Approximate values from a learned model for materials that may not exist:

ML-r²SCAN, without spin-orbit coupling, averaged at 300 K, over all directions run on K3Se2Te (P-62m) finished: average hole effective mass = 1.5 mₑ
ML-r²SCAN+U run on LiLa4CoBr8 (Cmmm, orthorhombic) finished: mh* = 3.2 mₑ
ML-r²SCAN+rVV10 run on Se3H6BiN9O (P21/c, monoclinic) finished: mh* = 2.6 mₑ
ML-DFT-r2SCAN run on FeHfNbO6 (P-31c) finished: mh* = 2.4 mₑ
ML-r²SCAN+rVV10 run on Sr7PbS8 (P4/mmm, tetragonal) finished: mh* = 0.5 mₑ
ML-DFT-r2SCAN run on Pb2(CN2)NCl (Cmmm) finished: mh* = 0.6 mₑ
ML-r²SCAN+rVV10 run on C6H9CdCl2N3S (P-1, triclinic) finished: mh* = 6 mₑ
ML-r²SCAN+rVV10 run on La2YZr3As3S15 (P21, monoclinic) finished: mh* = 2.0 mₑ
ML-r²SCAN+rVV10, averaged at 300 K run on ZnBeSe2 (P3m1, trigonal) finished: average hole effective mass = 0.7 mₑ
ML-r²SCAN+rVV10 run on C26H34Br2O4S4 (P-1, triclinic) finished: mh* = 9 mₑ
ML-r²SCAN+rVV10 run on (Ge4H4N2)(Ge4H4O4) (P-1, triclinic) finished: mh* = 1.4 mₑ
ML-r²SCAN, without spin-orbit coupling, averaged at 300 K, over all directions run on Cu4CdZnSi2S8 (P-42m) finished: average hole effective mass = 1.1 mₑ